{"formula": "tetragonal CaAu₂Zn₂", "sg": "P4/nmm, #129", "xc": "ML-r2SCAN", "P-wave velocity V_P [km/s]": 3.23}
{"formula": "monoclinic YMnF₇", "sg": "P2₁/c, #14", "xc": "ML-r²SCAN+U", "P-wave velocity V_P [km/s]": 5.52}
{"formula": "monoclinic Ba₃Cu₄Sb₄", "sg": "C2/m, #12", "xc": "ML-r2SCAN", "P-wave velocity V_P [km/s]": 3.77}
{"formula": "TaScO4", "sg": "I41md", "xc": "ML-r²SCAN+U", "P-wave velocity V_P [km/s]": 7.12}
{"formula": "Mg2PdSi", "sg": "P4/mmm", "xc": "ML-r2SCAN", "P-wave velocity V_P [km/s]": 5.22}
{"formula": "orthorhombic Sr₃Al₅", "sg": "Cmcm, #63", "xc": "ML-r2SCAN", "P-wave velocity V_P [km/s]": 5.21}
{"formula": "monoclinic MnAl₂Si₂", "sg": "C2/m, #12", "xc": "ML-r2SCAN", "P-wave velocity V_P [km/s]": 7.02}
{"formula": "hexagonal BaMg₄Zn₄", "sg": "P6₃/m, #176", "xc": "ML-r2SCAN", "P-wave velocity V_P [km/s]": 3.89}